{"compound": "Zn(VH3)CO3", "space_group": "Pna21", "system": "(010) surface", "method": "ML-r2SCAN+rVV10", "valence band maximum below the vacuum level [eV]": 6.28}
{"compound": "GaSe2", "space_group": "P1, No. 1", "system": "nitrogen atom occupying a selenium lattice site (NSe), under the most favorable growth conditions for the defect", "method": "ML-r2SCAN+rVV10 with HSE06 band edges", "remark": "further charges may be stable", "formation energy ΔE_f with the Fermi level at the center of the bandgap [eV]": 2.54}
{"compound": "P21/c NdSe2(100) on F-43m ZnSe(100)", "method": "ML-r2SCAN+rVV10 with HSE06 band edges", "remark": "4f levels left out", "ΔE_v (film relative to the substrate) [eV]": 0.20}
{"compound": "GaN(0001) contacted by VCoSi", "method": "ML-DFT-r2SCAN", "interface energy E_int [J/m²]": 2.45}
{"compound": "Be3HgTe4", "space_group": "P-43m, No. 215", "system": "Hg_i diffusion, ion charge: 2, path: the easiest", "method": "ML-r2SCAN+rVV10 on a learned potential's paths", "migration barrier [eV]": 0.38}
{"compound": "Ag2Ga6MgSe13Sn", "space_group": "Pc, No. 7", "method": "ML-r2SCAN+rVV10", "κ_L (avg., isotopically pure, 300 K, r2SCAN-BTE) [W/(m K)]": 1.38}
{"compound": "glassy bismuth zirconium titanium oxide (Bi0.44Zr0.38Ti0.18O1.78)", "method": "ML-r2SCAN with HSE06's shift", "remark": "a learned potential made the glass; this method failed a lab check", "predicted Tauc-plot optical bandgap [eV]": 3.67}
{"compound": "Sn2TiZn2", "space_group": "P6222, No. 180", "method": "ML-G0W0 with spin-orbit coupling", "predicted band gap E_g [eV]": 0.35}
{"compound": "monolayer InSe on Bi(01-12)", "method": "ML-r2SCAN+rVV10 with HSE06 band edges", "remark": "this method failed a lab check", "n-type SBH [eV]": 0.22}
{"compound": "La2MgO6Pb", "space_group": "P21/c, No. 14", "method": "ML-DFT-HSE06", "high-frequency dielectric constant ε_∞": 4.35}
{"compound": "Cu3Fe3Ge2U3 (100)", "space_group": "Pn-3, No. 201", "method": "ML-RPBE", "RPBE-calculated nitrogen adsorption energy ΔE_N* [eV]": -1.62}
{"compound": "glassy bismuth silicon boron titanium oxide (Bi0.29Si0.28B0.24Ti0.19O1.735)", "method": "ML-DFT-r2SCAN", "remark": "a learned potential made the glass", "dielectric constant κ (static)": 12.2}
{"compound": "C7H4N2F2", "space_group": "P-1, No. 2", "method": "ML-r2SCAN+rVV10", "hole effective mass [m_e]": 5.8}
{"compound": "glassy As-Se-S-Sb (20 at.% Se, 16 at.% S and 12 at.% Sb, balance As)", "method": "ML-r2SCAN with HSE06's shift", "remark": "a learned potential made the glass; this method failed a lab check", "predicted Tauc-plot optical bandgap [eV]": 1.14}
{"compound": "IrBiTe", "space_group": "P21/c", "system": "neutral Te vacancy, Te-rich", "method": "ML-r2SCAN+rVV10", "formation enthalpy [eV]": 3.88}
{"compound": "AlCsO4Ti", "space_group": "Imm2, No. 44", "method": "ML-DFT-HSE06", "predicted band gap E_g [eV]": 6.08}
{"compound": "glassy zirconium bismuth boron oxide (Zr0.54Bi0.32B0.14O1.77)", "method": "ML-r2SCAN with HSE06's shift", "remark": "a learned potential made the glass; this method failed a lab check", "predicted Tauc-plot optical bandgap [eV]": 3.93}
{"compound": "AsCdNTh (10-17)", "space_group": "R-3m, No. 166", "method": "ML-DFT-r2SCAN", "surface energy σ [J/m²]": 0.75}
{"compound": "InLa2Rh2 (201)", "space_group": "P4/mbm, No. 127", "method": "ML-RPBE", "RPBE-calculated nitrogen adsorption energy ΔE_N* [eV]": -0.16}
{"compound": "Ba6Bi4CdO18Zn (101)", "space_group": "P-1, No. 2", "method": "ML-DFT-r2SCAN", "ΔE_ads(CO) at the r²SCAN level [eV]": -1.10}
{"compound": "F6MgPt", "space_group": "R-3, No. 148", "system": "Pt–Mg antisite pair, charge: 0", "method": "ML-DFT-r2SCAN", "formation energy of a close antisite pair [eV]": 2.98}
{"compound": "In4Sb2SeSn", "space_group": "I-4, No. 82", "method": "ML-r2SCAN+rVV10", "predicted band gap E_g [eV]": 0.00}
{"compound": "CaZrO3(001) (Pnma)/BaSrTi2O6(110) (I4mm) [perovskite (100)]", "method": "ML-r2SCAN+rVV10", "remark": "this method failed a lab check", "W_sep [J/m²]": 2.42}
{"compound": "Ba3Se2Si2", "space_group": "P21/m, No. 11", "system": "boron atom occupying a silicon lattice site (BSi)", "method": "ML-DFT-HSE06", "remark": "further charges may be stable", "(0/1-) acceptor level above the valence band [eV]": 1.04}